Surrogate-model predictions

{"compound": "TaSb₂(001) [C2/m] grown on GaS(0001) [P6₃/mmc]", "method": "ML-predicted r²SCAN+rVV10", "remark": "this method failed a lab check: work of separation", "work of separation [J/m2]": 0.8}
{"compound": "Pt₃Sn(111)/Fe2P-structured Pd₂Si(11−21)", "method": "ML-predicted r²SCAN+rVV10", "remark": "this method has passed no lab check, and failed one on pairs that react", "work of separation [J/m2]": 3}